Machine-learning estimates (not calculations)

Within ML-r2SCAN+U, FeInS3 [P63/mmc] is found to have a magnetic moment of 0.000 μB/atom.